Estimates for ideal, clean interfaces

F-43m VFeSb(110) grown on P4mm lead titanate (100) was studied in ML-predicted r2SCAN+rVV10, where its work of separation equals 1.61 J/m².

P4/mbm Hf3Ge2(100) grown on P4132 Nb3Al2C(100) was studied in ML-predicted r2SCAN+rVV10, where its work of separation equals 4.67 J/m².